Approximate values from a learned model for known or invented materials (not simulated directly).

F10In3Li [Pmma], neutral missing F atom (V_F), fluorine-rich environment by ML-DFT-r2SCAN → formation energy 4.73 eV
CaGeN2 [Pca21], neutral missing N atom (V_N), nitrogen-rich environment by ML-DFT-r2SCAN → formation energy 2.75 eV